These calculated values have been blurred a little, so none is exact

Calculations on Ti on Si's site next to interstitial F in 4H-SiC (P63mc) with approximate hybrid DFT (HSE06) yield a binding energy (positive if they attract) (Ti_Si(0) + F_i(+1) → Ti_Si–F_i(+1)) of 1.16 eV.

With approximate hybrid DFT (HSE06), we obtain for a Cl dopant on an O site next to a Cl dopant on an O site (Cl_O–Cl_O) in beta-gallium(III) oxide a binding energy (positive if they attract) (Cl_O(+1) + Cl_O(+1) → Cl_O–Cl_O(+2)) of -0.44 eV.

Calculations on Al on a lattice site next to Be on a lattice site (Al_C–Be_C) in cubic diamond (carbon) with approximate hybrid DFT (HSE06) yield a binding energy (positive if they attract) (Al_C(0) + Be_C(+1) → Al_C–Be_C(+1)) of 5.83 eV.

With approximate hybrid DFT (HSE06), we obtain for a F interstitial defect next to a H interstitial defect (F_i–H_i) in monoclinic hafnia (P21/c, No. 14) (remark: F_i–H_i can rearrange into a lower defect; F_i can rearrange into a lower defect) a binding energy (positive if they attract) (Fermi level at the conduction band's bottom) of 0.38 eV.

Calculations on a Ge dopant on an Al site next to a N dopant on an O site (Ge_Al–N_O) in corundum (aluminum oxide) with approximate hybrid DFT (HSE06) yield a binding energy (positive if they attract) (Ge_Al(-1) + N_O(-1) → Ge_Al–N_O(-2)) of -0.35 eV.

With approximate hybrid DFT (HSE06), we obtain for a Ga vacancy next to a H interstitial defect (V_Ga–H_i) in gallium nitride a binding energy (positive if they attract) (v_Ga(-3) + H_i(+1) → v_Ga–H_i(-2)) of 4.18 eV.

Calculations on a P dopant on a Ge site next to a Si dopant on a Ge site (P_Ge–Si_Ge) in alpha-quartz germania with approximate hybrid DFT (HSE06) yield a binding energy (positive if they attract) (Fermi level at mid-gap) of -0.07 eV.

Calculations on a F dopant on an O site next to an O vacancy (F_O–V_O) in zircon (ZrSiO4) with approximate hybrid DFT (HSE06) yield a binding energy (positive if they attract) (Fermi level at mid-gap) of 0.41 eV.

With approximate hybrid DFT (HSE06), we obtain for a Zn dopant on a Ga site next to a Zn dopant on a Ga site (Zn_Ga–Zn_Ga) in gallium arsenide a binding energy (positive if they attract) (Fermi level at the conduction band's bottom) of -0.1 eV.

With approximate hybrid DFT (HSE06), we obtain for a Li dopant on a Mg site next to a Na dopant on a Mg site (Li_Mg–Na_Mg) in magnesium oxide a binding energy (positive if they attract) (Li_Mg(-1) + Na_Mg(-1) → Li_Mg–Na_Mg(-2)) of -0.57 eV.

With approximate hybrid DFT (HSE06), we obtain for an Al dopant on an In site next to a Mo dopant on an In site (Al_In–Mo_In) in c-indium(III) oxide a binding energy (positive if they attract) (Al_In(0) + Mo_In(+1) → Al_In–Mo_In(+1)) of 0.12 eV.

Calculations on a Si dopant on an As site next to a Si dopant on an As site (Si_As–Si_As) in cubic boron arsenide with approximate hybrid DFT (HSE06) yield a binding energy (positive if they attract) (between neutral defects) of -0.15 eV.

With approximate hybrid DFT (HSE06), we obtain for a B vacancy next to a N vacancy (V_B–V_N) in h-boron nitride (P63/mmc, No. 194) (remark: v_B can rearrange into a lower defect) a binding energy (positive if they attract) (v_B(-1) + v_N(+1) → v_B–v_N(0)) of 4.67 eV.

Calculations on a C dopant on a S site next to a Cl dopant on a S site (C_S–Cl_S) in molybdenite (molybdenum disulphide) (P63/mmc, No. 194) with approximate hybrid DFT (HSE06) yield a binding energy (positive if they attract) (C_S(0) + Cl_S(+1) → C_S–Cl_S(+1)) of 0.26 eV.

Calculations on a La dopant on a Zr site next to a Sr dopant on a Hf site (La_Zr–Sr_Hf) in HZO (Pc, No. 7) (ordered alloy) with approximate hybrid DFT (HSE06) yield a binding energy (positive if they attract) (La_Zr(-1) + Sr_Hf(0) → La_Zr–Sr_Hf(-1)) of 0.58 eV.

With approximate hybrid DFT (HSE06), we obtain for a Na dopant on a Cd site next to a Na dopant on a Cd site (Na_Cd–Na_Cd) in cadmium telluride a binding energy (positive if they attract) (Fermi level at mid-gap) of -0.43 eV.

With approximate hybrid DFT (HSE06), we obtain for Be on Al's site next to a vacancy of Al in zinc-blende AlAs (F-43m) (remark: Be_Al–v_Al can rearrange into a lower defect; v_Al can rearrange into a lower defect) a binding energy (positive if they attract) (Be_Al(-1) + v_Al(-2) → Be_Al–v_Al(-3)) of -0.22 eV.

Calculations on a F interstitial defect next to a F interstitial defect (F_i–F_i) in silicon with approximate hybrid DFT (HSE06) yield a binding energy (positive if they attract) (F_i(+1) + F_i(+1) → F_i–F_i(+2)) of 0.3 eV.

With approximate hybrid DFT (HSE06), we obtain for C on N's site next to interstitial H in wurtzite AlN (P63mc) a binding energy (positive if they attract) (C_N(0) + H_i(+1) → C_N–H_i(+1)) of 1.27 eV.

Calculations on a vacancy of O next to a vacancy of O in monoclinic ZrO2 (P21/c) with approximate hybrid DFT (HSE06) yield a binding energy (positive if they attract) (between neutral defects) of 0.31 eV.

Calculations on As on Si's site next to interstitial F in zinc-blende SiGe (F-43m) (an ordered alloy) with approximate hybrid DFT (HSE06) (remark: F_i can rearrange into a lower defect) yield a binding energy (positive if they attract) (As_Si(+1) + F_i(-1) → As_Si–F_i(0)) of 0.15 eV.

With approximate hybrid DFT (HSE06), we obtain for a Re dopant on a W site next to a W vacancy (Re_W–V_W) in 2H-tungsten disulfide (P63/mmc, No. 194) (remark: the donor level of Re_W is probably too deep) a binding energy (positive if they attract) (between neutral defects) of 1.32 eV.

With approximate hybrid DFT (HSE06), we obtain for a N dopant on an O site next to a La vacancy (N_O–V_La) in rhombohedral LAO (R-3c, No. 167) a binding energy (positive if they attract) (N_O(0) + v_La(-3) → N_O–v_La(-3)) of -0.02 eV.

Calculations on an Ag dopant on a Zn site next to a Li interstitial defect (Ag_Zn–Li_i) in zinc oxide with approximate hybrid DFT (HSE06) yield a binding energy (positive if they attract) (Ag_Zn(-1) + Li_i(+1) → Ag_Zn–Li_i(0)) of 0.61 eV.